cubic BaPd3O4 (Pm-3n, #223) by ML-HSE06 hybrid DFT -> predicted bandgap energy 0.00 eV
Ba5In2Sb6 (Pbam) by ML-QSGW -> predicted bandgap energy 0.72 eV
monoclinic Mg4MnO5 (P2/c, #13) by ML-GW (G0W0 from r²SCAN) -> predicted bandgap energy 4.79 eV
RbThAgPo3 (Cmcm) by ML-HSE06 hybrid DFT -> predicted bandgap energy 1.57 eV
hexagonal CoS (P6_3mc, #186) by ML-HSE06 hybrid DFT -> predicted bandgap energy 2.34 eV
orthorhombic PdCoS2 (Ibam, #72) by ML-HSE06 hybrid DFT -> predicted bandgap energy 0.00 eV
orthorhombic CuTa2O6 (Immm, #71) by ML-HSE06 hybrid DFT -> predicted bandgap energy 3.31 eV
monoclinic P2H (C2/m, #12) by ML-GW (G0W0 from r²SCAN) -> predicted bandgap energy 2.72 eV
AgAuIn2S4 (I-42m) by ML-HSE06+D3 -> predicted bandgap energy 0.87 eV
orthorhombic Ba6Ti8Pb2O19 (Pmm2, #25) by ML-HSE06 hybrid DFT -> predicted bandgap energy 0.19 eV
tetragonal Li3YF6 (P4_2/mcm, #132) by ML-GW (G0W0 from r²SCAN) -> predicted bandgap energy 11.26 eV
monoclinic Cd2ZnGeO4 (P2/m, #10) by ML-HSE06 hybrid DFT -> predicted bandgap energy 0.00 eV